Estimated by a model fitted to DFT

Within ML-HSE06, interstitial Si [-2] in InGaAs2 (ordered zinc-blende) is found to have an energy barrier for diffusion (excluding formation) of 0.9 eV.
Within surrogate HSE06, a pair made of B-site La and interstitial vanadium in BN (boron nitride) in F-43m, cubic is found to have a binding energy (positive if they attract) (Fermi level at the valence band's top) of 0.11 eV.
Within ML-predicted HSE06, Br substituting for N beside As at a Ga site in wurtzite GaN in P63mc is found to have an energy gain upon As_Ga(0) + Br_N(+2) → As_Ga–Br_N(+2) of 0.79 eV.
Within ML-estimated HSE06, the S-on-Si substitution and Ni at an interstitial site on neighbouring sites in silicon is found to have a binding energy (positive if they attract) (S_Si(0) + Ni_i(0) → S_Si–Ni_i(0)) of 0.43 eV.
The interstitial Au atom with charge -1 in LiTaO3 in R3c (rhombohedral) was studied in ML-estimated HSE06, where its migration barrier equals 0.97 eV.
Cl on O's site next to Fe on Ti's site in anatase TiO2 in I41/amd was studied in ML-HSE06, where its binding energy (positive if they attract) (Fermi level at the host's own trapped hole's level) equals -0.2 eV.
Within surrogate HSE06, Sc on Al's site next to interstitial vanadium (V, which isn't a vacancy) in theta-Al2O3 in C2/m (remark: shallow levels aren't counted) is found to have a (+/0) CTL above the VBM of 4.94 eV.
Sr on Zr's site next to interstitial Fe in monoclinic ZrO2 was studied in estimated HSE06, where its energy gain upon Sr_Zr(-2) + Fe_i(+1) → Sr_Zr–Fe_i(-1) equals 0.74 eV.
Barium at a beryllium site paired with substitutional lutetium on the beryllium sublattice in wurtzite BeO was studied in ML-estimated HSE06, where its binding energy of the pair in charge state +2 equals 0.06 eV.
Within ML-predicted HSE06, As on O's site next to Cu on Hf's site in m-HfO2 (remark: shallow levels aren't counted) is found to have a +4/+2 level, VBM-referenced of 1.75 eV.
One Ga atom in an interstitial position and a single Se atom replacing O side by side in β-Ga2O3 was studied in ML-predicted HSE06, where its stabilization energy of the pair in Se_O(0) + Ga_i(+3) → Se_O–Ga_i(+3) equals 0.37 eV.
An extra, interstitial H atom paired with an extra, interstitial N atom in diamond was studied in estimated HSE06, where its binding energy of the complex formed via H_i(0) + N_i(-1) → H_i–N_i(-1) equals 2.3 eV.
Within ML-predicted HSE06, the first-neighbour pair formed by one Br atom in place of a host O atom and the F_O substitutional defect in rhombohedral LaAlO3 is found to have a binding energy (positive if they attract) (Br_O(+1) + F_O(+1) + 2 e⁻ → Br_O–F_O(0)) of 0.24 eV.
Within surrogate HSE06, C replacing a Si atom paired with substitutional In on the Si sublattice in beta-Si3N4 in P63/m is found to have a binding energy of the -1 complex of 0.5 eV.
A single H interstitial immediately neighbouring As occupying one O site in wurtzite ZnO in P63mc was studied in surrogate HSE06, where its binding energy of the pair in charge state 0 equals 1.03 eV.
Within ML-HSE06, a nearest-neighbor pair of Zr replacing an Al atom and substitutional Ba on the Al sublattice in wurtzite AlN in P63mc is found to have a pair binding energy at total charge -1 of 0.28 eV.
Within ML-r2SCAN, As migration by the interstitial mechanism in GaP in F-43m (zinc-blende, charge +1) is found to have a hopping barrier for long-range diffusion of 0.6 eV.
Within estimated HSE06, a complex of Zn substituting for Mg and P at a site normally held by Mg at nearest-neighbour separation in rock-salt MgO is found to have a binding energy (positive if they attract) (P_Mg(+1) + Zn_Mg(0) → P_Mg–Zn_Mg(+1)) of 0.41 eV.
Within ML-HSE06, Ga at a C site next to a K atom at an interstitial site in 3C-SiC in F-43m is found to have a binding energy (positive if they attract) (Ga_C(0) + K_i(+1) → Ga_C–K_i(+1)) of 0.46 eV.
S on interstitial sites carrying total charge -2 in ZrSiO4 (zircon-type) was studied in estimated r2SCAN, where its long-range migration barrier equals 0.43 eV.
Within ML-HSE06, Nb on the Y sublattice and a single Ge atom replacing Y side by side in cubic Y2O3 (remark: shallow levels aren't counted) is found to have a 0/-1 level, VBM-referenced of 4.36 eV.
Ta migration by the interstitial mechanism in SnO in P4/nmm (tetragonal, charge +1) was studied in surrogate r2SCAN, where its migration enthalpy equals 1.26 eV.
The nearest-neighbour pair of the O vacancy and the Cd_La substitutional defect in hexagonal La2O3 in P-3m1 was studied in estimated HSE06 (remark: shallow levels aren't counted), where its ε(-1/-2) above the valence band maximum equals 4.97 eV.
O on F's site next to W on Ca's site in fluorite CaF2 was studied in estimated HSE06 (remark: shallow levels aren't counted), where its +2/+1 ionization level above the VBM equals 2.32 eV.